formula  symmetry  theory  maximum atomic magnetic moment μ$_{max}$ [Bohr magnetons]
Cs4 In1 Li3 Mo1 O10 Ru1  P$\bar{1}$  ML-r²SCAN+U  1.17
Fe3 Ge9 Ir4 Mg16  P3m1  ML-DFT-r2SCAN  2.66
UZn2Cu16Bi7Pd3O40  P3  ML-r²SCAN+U  0.69
I32 Li16 Mn1 V7  C2/m  ML-r²SCAN+U  4.4
Ni1 Pt1 Rh3  C2/m  ML-DFT-r2SCAN  1.04
Ag3 Co16 Cu3 Se28  P4/mmm  ML-DFT-r2SCAN  1.41
Gd4 Mg1 Rh1  F$\bar{4}$3m  ML-DFT-r2SCAN  7.3
Fe1 Gd1 Mn1  Imma  ML-DFT-r2SCAN  7.3
Co2 Hg1 O7 Te1  P2$_1$/c  ML-r²SCAN+rVV10  2.39
ZrVMn3P5  R-3m  ML-r²SCAN+rVV10  3.11
Gd1 N3 Sc2  P$\bar{3}$m1  ML-DFT-r2SCAN  6.9
FeCu7  P4/mmm  ML-DFT-r2SCAN  2.89